NiSiO3 [R-3], (10-14) surface, from the bulk band edges
functional: ML-r2SCAN+U
ionization potential: 7.70 eV

Im-3m Li(110) on Cmce Ga(100)
functional: ML-r2SCAN+rVV10
remark: this method failed a lab check
ideal work of separation: 1.66 J/m2

amorphous Si$_{23.9}$Y$_{11.3}$O$_{64.8}$
functional: ML-r²SCAN
remark: a learned potential made the glass
estimated energy gap including band tails: 4.73 eV

TiIr$_3$/AlSb(001) metal-semiconductor junction
functional: ML-r2SCAN with HSE06 band edges
remark: this method failed a lab check
n-type barrier height: 1.08 eV

Mn6 O12 P1 Y1 [No. 216]
functional: ML-r2SCAN+U
estimated bandgap: 0.25 eV

As1 Ca1 Li1 [No. 216], vacancy on the calcium sublattice, growth conditions giving the lowest defect formation energy
functional: ML-r2SCAN with HSE06 band edges
remark: further charges may be stable
energy of defect formation with the Fermi level at the gap centre: 1.65 eV

Sr2Sc6In3Ir2 [R-3m]
functional: ML-optB86b-vdW
estimated bandgap: 0.00 eV

Hf1 Se4 Ti1 [No. 12]
functional: ML-HSE06
ε$_{inf}$: 12.1

amorphous Si$_{15.7}$Al$_{9.2}$Ta$_{9.2}$O$_{61.3}$N$_{4.6}$
functional: ML-HSE06
remark: a learned potential made the glass
estimated energy gap including band tails: 4.28 eV

Ba1 Mo3 O9 Sr2 [No. 68]
functional: ML-r2SCAN+U
hole effective mass: 1.87 m₀

In$_{0.375}$Al$_{0.0625}$Ga$_{0.5625}$P/GaAs$_{0.9375}$P$_{0.0625}$ heterojunction grown on GaP(001)
functional: ML-HSE06+SOC
remark: this method failed a lab check
valence-band edge of In$_{0.375}$Al$_{0.0625}$Ga$_{0.5625}$P above that of GaAs$_{0.9375}$P$_{0.0625}$: -0.53 eV

β-Al$_{1.25}$Ga$_{0.75}$O$_3$/β-Al$_{0.75}$Ga$_{1.25}$O$_3$ heterojunction grown on β-In$_2$O$_3$(−201)
functional: an ML model of a dielectric-dependent hybrid+SOC
remark: this method failed a lab check
conduction-band edge of β-Al$_{0.75}$Ga$_{1.25}$O$_3$ above that of β-Al$_{1.25}$Ga$_{0.75}$O$_3$: -0.42 eV

amorphous phosphorus-carbon-nitrogen-hydrogen (58 at.% P, 24 at.% C, 13 at.% N and 5 at.% H, density 2.337 g/cm³)
functional: ML-r2SCAN+rVV10
remark: a learned potential made the glass
Young's modulus E: 130 GPa

Cu6 Hf2 S12 Zn3 [No. 82]
functional: ML-HSE06
estimated bandgap: 0.00 eV

Ac1 Ga1 Te3 [No. 62], hydrogen interstitial defect
functional: an ML model of the study of a defect (r2SCAN, against HSE06's band edges)
remark: further charges may be stable
defect formation enthalpy at mid-gap E$_F$ under the growth conditions most favourable to the defect: 1.53 eV

C$_{13}$H$_{10}$Zr$_4$ [No. 9]
functional: ML-r2SCAN+rVV10
hole effective mass: 4.8 m₀